{"formula": "RuAl₃O (010)", "sg": "Cmcm", "xc": "ML-r2SCAN meta-GGA", "energy of hydrogen adsorption with the regularized-restored SCAN (r²SCAN) functional [eV]": -0.43}
{"formula": "SrCuSiO₄ (010)", "sg": "Pnma", "xc": "an ML model of the study of adsorption in HSE06 (starting from r2SCAN's structures)", "HSE06-calculated hydrogen adsorption energy ΔE_H [eV]": -0.86}
{"formula": "Zr₃MnS₆ (100)", "sg": "Cmc2₁", "xc": "ML-r2SCAN meta-GGA", "energy of hydrogen adsorption with the regularized-restored SCAN (r²SCAN) functional [eV]": -0.04}
{"formula": "Lu₃S₂ (0001)", "sg": "P3̄m1", "xc": "ML-RPBE", "RPBE adsorption energy of CO [eV]": -2.54}
{"formula": "Bi₂Ac (010)", "sg": "C2/m", "xc": "ML-RPBE", "RPBE adsorption energy of OH [eV]": -1.30}
{"formula": "Sc₂MnBaS₅ (100)", "sg": "Cmc2₁", "xc": "an ML model of the study of adsorption in HSE06 (starting from r2SCAN+rVV10's structures)", "HSE06-calculated oxygen adsorption energy ΔE_O [eV]": 0.55}
{"formula": "FeDyO₃ (100)", "sg": "Pnma", "xc": "an ML model of the study of adsorption in HSE06+D4 (starting from r2SCAN's structures)", "S adsorption energy (HSE06+D4) [eV]": 0.09}
{"formula": "Nb₂Se (001)", "sg": "P4/nmm", "xc": "ML-r2SCAN meta-GGA", "energy of hydrogen adsorption with the regularized-restored SCAN (r²SCAN) functional [eV]": 0.39}
{"formula": "CdPt₂Th₂ (201)", "sg": "P4/mbm", "xc": "ML-r2SCAN meta-GGA", "energy of hydrogen adsorption with the regularized-restored SCAN (r²SCAN) functional [eV]": -0.58}
{"formula": "Al₂Nb₅Sb (001)", "sg": "I4/mcm", "xc": "ML-r2SCAN meta-GGA", "energy of hydrogen adsorption with the regularized-restored SCAN (r²SCAN) functional [eV]": -1.15}
{"formula": "TiZr3N4", "sg": "R-3m", "case": "(01-18) surface", "xc": "ML-r2SCAN meta-GGA", "energy of fluorine adsorption with the regularized-restored SCAN (r²SCAN) functional [eV]": -2.60}
{"formula": "BiCuSe", "sg": "P213", "case": "(100) surface", "xc": "ML-RPBE", "RPBE adsorption energy of CH₃ [eV]": 1.16}
{"formula": "Sc3Se4", "sg": "Cmmm", "case": "(201) surface", "xc": "ML-RPBE", "DFT-RPBE adsorption energy E_ads of H [eV]": 0.65}
{"formula": "HgPtRe₂Ti₃ (001)", "sg": "P4/mmm", "xc": "ML-r2SCAN meta-GGA", "energy of hydrogen adsorption with the regularized-restored SCAN (r²SCAN) functional [eV]": -0.02}
{"formula": "Co₂Sc₂SiC (001)", "sg": "Immm", "xc": "ML-r2SCAN meta-GGA", "CO adsorption energy using the regularized-restored SCAN (r²SCAN) functional [eV]": -2.19}
{"formula": "Fe₁₀Si₃Te₃ (102)", "sg": "P2₁/m", "xc": "an ML model of the study of adsorption in HSE06+D4 (starting from r2SCAN's structures)", "C adsorption energy (HSE06+D4) [eV]": 2.69}
{"formula": "Zn₃Au₂Y (312̄)", "sg": "C2/m", "xc": "an ML model of the study of adsorption in HSE06 (starting from r2SCAN's structures)", "HSE06-calculated nitrogen adsorption energy ΔE_N [eV]": -0.25}
{"formula": "SiC (112̄0)", "sg": "R3m", "xc": "an ML model of the study of adsorption in HSE06+D4 (starting from r2SCAN's structures)", "H adsorption energy (HSE06+D4) [eV]": -1.06}
{"formula": "AlBi₃O₆ (130)", "sg": "Cmc2₁", "xc": "ML-RPBE", "RPBE adsorption energy of CO [eV]": -0.16}
{"formula": "MgCa₂Sr₆ (110)", "sg": "P4₂/mnm", "xc": "ML-RPBE", "DFT-RPBE adsorption energy E_ads of O [eV]": -2.67}
{"formula": "Mo3C2H", "sg": "P63/mmc", "case": "(10-10) surface", "xc": "ML-RPBE", "DFT-RPBE adsorption energy E_ads of H [eV]": -0.67}
{"formula": "Th₃CrNiN₅ (100)", "sg": "C2/m", "xc": "ML-BEEF-vdW, on RPBE's structures", "CO adsorption energy (BEEF-vdW) [eV]": -1.26}
{"formula": "BiY₂Sb (111)", "sg": "P4/mmm", "xc": "an ML model of the study of adsorption in HSE06+D4 (starting from r2SCAN's structures)", "H adsorption energy (HSE06+D4) [eV]": 0.32}
{"formula": "MnHf₂Si₂ (112)", "sg": "P4/mbm", "xc": "ML-r2SCAN meta-GGA", "CH₃ adsorption energy using the regularized-restored SCAN (r²SCAN) functional [eV]": -0.33}
{"formula": "SrB₆ (111)", "sg": "Pm3̄m", "xc": "an ML model of the study of adsorption in HSE06 (starting from r2SCAN's structures)", "HSE06-calculated hydrogen adsorption energy ΔE_H [eV]": -0.90}
{"formula": "Cu₂PdFe (021)", "sg": "Cmmm", "xc": "an ML model of the study of adsorption in HSE06+D4 (starting from r2SCAN's structures)", "O adsorption energy (HSE06+D4) [eV]": -0.03}
{"formula": "W₁₅Se₁₉ (0001)", "sg": "P6₃/m", "xc": "ML-r2SCAN meta-GGA", "energy of hydrogen adsorption with the regularized-restored SCAN (r²SCAN) functional [eV]": -0.13}
{"formula": "Ir₄SbTe₇ (112̄0)", "sg": "P3m1", "xc": "an ML model of the study of adsorption in HSE06+D4 (starting from r2SCAN's structures)", "S adsorption energy (HSE06+D4) [eV]": -0.75}
{"formula": "CdZn2TeSe2", "sg": "Imm2", "case": "(051) surface", "xc": "an ML model of the study of adsorption in HSE06 (starting from r2SCAN+rVV10's structures)", "HSE06 adsorption energy of CO [eV]": -0.24}
{"formula": "Sb₃Co₂Ge (101̄4)", "sg": "P3̄m1", "xc": "ML-RPBE", "DFT-RPBE adsorption energy E_ads of N [eV]": 1.00}
{"formula": "Ga₂SiTe (110)", "sg": "I4̄2d", "xc": "an ML model of the study of adsorption in HSE06+D4 (starting from r2SCAN+rVV10's structures)", "H adsorption energy (HSE06+D4) [eV]": -0.23}
{"formula": "VSn₂O₆ (112)", "sg": "P4₂/mnm", "xc": "ML-r2SCAN meta-GGA", "energy of hydrogen adsorption with the regularized-restored SCAN (r²SCAN) functional [eV]": -0.93}